Parameter used for scandium bromide (ScBr3) — ML-estimated electronic dielectric constant: 4.05

Parameter used for WF2 — ML-estimated electronic dielectric constant: 2.81

Parameter used for cubic Cs0.94K0.06CaF3 [Pm-3m, #221] — ML-estimated electronic dielectric constant: 2.10

Parameter used for rhombohedral Zr0.75Hf0.25NF [R-3m, #166] — ML-estimated electronic dielectric constant: 5.2